ML-r2SCAN meta-GGA predicts that EuSi2 on AlN(10-10) has an interface energy of 1.67 J/m².
ML-r2SCAN meta-GGA predicts that TiCr2 on Cd2SeTe(001) has an interface energy of 0.38 J/m².
ML-r2SCAN meta-GGA predicts that Ga2AsP (001) with a NbO overlayer has an interface energy of -0.27 J/m².
ML-r2SCAN meta-GGA gives Ge (111) with a HfIr3 overlayer an interface energy of 0.77 J/m².